{"compound": "RbNaTlAlF6 (110)", "space_group": "F-43m, No. 216", "method": "ML-DFT (r2SCAN)", "E_vac − E_VBM [eV]": 7.12}
{"compound": "Tl2GeTe3 (021)", "space_group": "Cmcm, No. 63", "method": "ML-r²SCAN+rVV10", "E_vac − E_VBM [eV]": 4.65}